| crystal | method | n-type SBH [eV] |
|---|---|---|
| Ni(111) on top of fluorite-structured BaF2(110) | ML-r2SCAN+rVV10 with HSE06 band edges | 3.7 |
| CoAl(110) on NaCl(110) (rock salt structure) | ML-r2SCAN+rVV10 with HSE06 band edges | 2.6 |
| Be(0001) on top of lithium niobate-structured LiTaO3(11−20) | ML-r2SCAN+rVV10 with HSE06 band edges | 1.1 |
| Ti(0001) on top of berlinite-structured GaPO4(01−12) | ML-r2SCAN+rVV10 with HSE06 band edges | 2.1 |